the P-4m2 Ga2AsP(100) [zincblende (110)]/P6_3/mmc MoSe2(0001) heterointerface, lattice match 2 was studied in ML-r2SCAN+rVV10 with HSE06 band edges, where its valence band discontinuity ΔEv (positive if higher in Ga2AsP) equals 0.04 eV. the P-3m1 BaMg2Bi2(0001)/P6_3/mmc MoSe2(0001) heterointerface was studied in ML-r2SCAN+rVV10 with HSE06 band edges, where its valence band discontinuity ΔEv (positive if higher in BaMg2Bi2) equals 1.46 eV. the Ia-3 Y2O3(110)/C2/c Ta2O5(100) heterointerface was studied in ML-r2SCAN+rVV10 with HSE06 band edges, where its valence band discontinuity ΔEv (positive if higher in Y2O3) equals 0.22 eV. Within ML-r2SCAN+rVV10 with HSE06 band edges, the P-3m1 SnS2(0001)/Cmce BaSiN2(010) heterointerface is found to have a valence band discontinuity ΔEv (positive if higher in SnS2) of -1.58 eV. the Pnma Ca2GeO4(101)/P4_2/mnm MgF2(100) heterointerface was studied in ML-r2SCAN+rVV10 with HSE06 band edges, where its valence band discontinuity ΔEv (positive if higher in Ca2GeO4) equals 3.50 eV. the P4/nmm AgLaOS(102)/P-3m1 CaMg2Sb2(10-11) heterointerface, lattice match 2 was studied in ML-r2SCAN+rVV10 with HSE06 band edges, where its valence band discontinuity ΔEv (positive if higher in AgLaOS) equals -1.40 eV. Within ML-r2SCAN+rVV10 with HSE06 band edges, the F-43m ZnS(110)/R-3c Al2O3(01-12) heterointerface is found to have a valence band discontinuity ΔEv (positive if higher in ZnS) of 2.37 eV. the Imma Zn2SnO4(011) [spinel (111)]/P6_3/mmc MoTe2(0001) heterointerface, lattice match 2 was studied in ML-r2SCAN+rVV10 with HSE06 band edges, where its valence band discontinuity ΔEv (positive if higher in Zn2SnO4) equals -1.22 eV. Within ML-r2SCAN+rVV10 with HSE06 band edges, R-3m Sr3V2O8(0001) on P63/mmc K3As(10-10) is found to have a valence band discontinuity ΔEv (positive if higher in Sr3V2O8) of -3.67 eV. Within ML-r2SCAN+rVV10 with HSE06 band edges, the Pca2_1 ZrO2(100)/P6_3mc CdSe(10-10) heterointerface is found to have a valence band discontinuity ΔEv (positive if higher in ZrO2) of -2.48 eV. the P-4m2 InGaP2(112) [zincblende (110)]/Pna2_1 CdP2(010) heterointerface, lattice match 2 was studied in ML-r2SCAN+rVV10 with HSE06 band edges, where its valence band discontinuity ΔEv (positive if higher in InGaP2) equals 0.02 eV. Pm-3m SrTiO3(100) on Pnma SnSe(100) was studied in ML-r2SCAN+rVV10 with HSE06 band edges, where its valence band discontinuity ΔEv (positive if higher in SrTiO3) equals -2.40 eV. Within ML-r2SCAN+rVV10 with HSE06 band edges, the P4_12_12 TeO2(101)/F-43m TiPtGe(100) heterointerface is found to have a valence band discontinuity ΔEv (positive if higher in TeO2) of -2.38 eV. Within ML-r2SCAN+rVV10 with HSE06 band edges, the R-3m SrCN2(01-12)/Pca2_1 HfO2(110) heterointerface is found to have a valence band discontinuity ΔEv (positive if higher in SrCN2) of 1.16 eV. Within ML-r2SCAN+rVV10 with HSE06 band edges, the I-42m Zr3GeO8(001)/P6_3mc CdBr2(0001) [4H polytype] heterointerface, lattice match 2 is found to have a valence band discontinuity ΔEv (positive if higher in Zr3GeO8) of -0.73 eV. Pnma Ca2Si(001) on Fd-3m C(100) was studied in ML-r2SCAN+rVV10 with HSE06 band edges, where its valence band discontinuity ΔEv (positive if higher in Ca2Si) equals 1.02 eV.